compound, space group, system, theory, remark, result
Au2BeSr4O8, I4/mmm, -, ML-r²SCAN, -, total (electronic + ionic) dielectric constant 13
Be2SiRh2Se7, P-1, -, ML-r²SCAN, -, heat of formation -0.6 eV/atom
LaCo3IO10, P31, -, ML-r2SCAN+U+rVV10, -, conduction-band effective mass 14 m_0
SrRu2Ge2, I4/mmm, "neutral Ru vacancy, Ru-rich", ML-r²SCAN, -, E_form 1.3 eV
(01-1)-oriented Pt3GaIn9TaNa9O28 surface, P-1, from the bulk band edges, ML-r²SCAN, -, ionization energy 5.2 eV
HfMo3, I4/mmm, (112) surface, ML-RPBE, -, DFT-RPBE CO adsorption energy -2.0 eV
monolayer HfS2 contacted by Al (111), -, -, ML-r2SCAN+rVV10 with HSE06 band edges, this method failed a lab check, Ec − EF at the interface 0.3 eV
largely disordered LaW on amorphous Al2O3, -, -, ML-r²SCAN, a learned potential made the glass; this method failed a lab check, effective work function 3.2 eV
"ZrSiO4 (110)/rhombohedral GeTe (11-20) stack, lattice match 2", -, -, ML-r2SCAN+rVV10 with HSE06 band edges, -, valence-band edge of the film above that of the substrate -4.7 eV
Cu6DyO8Cl, Fm-3m, -, ML-r²SCAN, -, incompressibility 162 GPa
Zn4OF6, P42/nmc, -, ML-r²SCAN, -, mh* 4 m_0
Hf4Si6NiBiB, C2/c, -, "ML-r2SCAN+rVV10, quasi-harmonic to first order", -, average linear CTE at 300 K (r2SCAN) 9 ppm/°C
Al3ZnPd4Ba2, P-4m2, -, ML-r²SCAN, -, plasma frequency ωp 4.4 eV
(201)-oriented CuLi2O3 surface, C2/m, -, ML-r²SCAN, -, ionization energy 5.1 eV
Ti9Sc5N12, Cmmm, -, ML-r²SCAN, -, estimated bandgap energy 0.0 eV
largely disordered PbTa/amorphous HfO2 stack, -, -, ML-r²SCAN, a learned potential made the glass; this method failed a lab check, effective work function 4.0 eV